Machine-learning estimates for real and hypothetical materials:

[ML-HSE06] Fr2TaSBr5 (space group I4mm, no. 107): estimated E_g (direct) = 2.9 eV